tetragonal barium tritelluride (100)/orthorhombic Bi2GeO5 (100) by ML-r2SCAN+rVV10 with HSE06 band edges → valence band discontinuity ΔE_v (positive if higher in the film) 2.39 eV
ScNbO4 [I4_1/amd], (1 0 0)-oriented surface by ML-r2SCAN meta-GGA → fluorine adsorption energy calculated with the r²SCAN functional 1.54 eV
ZnSnO3 [R-3], Li at the Zn position by ML-r2SCAN with HSE06 band edges (remark: further charges may be stable) → acceptor level (0/-) above E_v 0.80 eV
monoclinic protactinium oxytribromide (001)/orthorhombic strontium zinc oxide (101) by ML-r2SCAN+rVV10 with HSE06 band edges → valence band discontinuity ΔE_v (positive if higher in the film) -1.57 eV